Surrogate-model predictions

ML-estimated hybrid DFT (HSE06) gives In migration by the interstitial mechanism in SiC in P63mc (4H, charge +3) a migration barrier of 2.23 eV.